compound	space group	case	functional	remark	result
Hf3Si2 on Ga2AsP(001)	-	-	ML-r2SCAN with HSE06 band edges	this method failed a lab check	electron Schottky barrier 1.0 eV
tetragonal AcRu2Ge2	I4/mmm	-	ML-r²SCAN	-	shear modulus 63 GPa
rhombohedral Ba3SrSnO6(11-26) surface	R-3c	from the bulk band edges	ML-HSE06	-	valence band maximum below the vacuum level 4.8 eV
cubic Y2CaSe4	Fd-3m	-	ML-HSE06	-	high-frequency dielectric constant 5.0
IrO2(110)/CaO(100)	-	-	ML-r2SCAN+rVV10 with HSE06 band edges	this method failed a lab check	electron Schottky barrier 4.0 eV
K2ZnP	R-3m	-	ML-r2SCAN and r2SCAN+rVV10	-	ε(0) 7
P42/mnm MgF2(100) on F-43m BAs(110)	-	-	ML-r2SCAN+rVV10 with HSE06 band edges	-	VBM of the film relative to the substrate -6.8 eV
amorphous Ge50Sb10Te20Se20	-	-	ML-r2SCAN with HSE06's shift	a learned potential made the glass; this method failed a lab check	estimated Eg (Tauc) 0.4 eV
Pt	-	iridium dissolved at low concentration	ML-r²SCAN	-	heat of solution ΔH_sol from the pure element 0.1 eV
SnSi2Se6	Cc	-	ML-r2SCAN+rVV10	-	conduction-band effective mass 0.6 m0
V in Ni at 650 K	-	-	ML-r²SCAN	-	ΔG_seg at grain boundaries -0.2 eV
orthorhombic Ag2SnTe3(201) surface	Pnnm	-	ML-r²SCAN	-	E_surf 0.2 J m⁻²
triclinic Na6La3BeIn9O22	P1	-	ML-r²SCAN	-	shear modulus 54 GPa
non-crystalline 31Al2O3–59.2PbO–9.9Bi2O3 (mol%)	-	-	ML-r2SCAN+rVV10	a learned potential made the glass	density (d) 6.6 g/cm^3
β-AlGaO3/β-Al1.5In0.25Ga0.25O3 interface on β-Al0.25Ga1.75O3(001)	-	-	an ML model of a dielectric-dependent hybrid + SOC	this method failed a lab check	VBM of the first layer relative to the second layer 0.2 eV
BaHf(PO4)2	P-3m1	(0001) surface	ML-r²SCAN	-	valence band maximum below the vacuum level 5.1 eV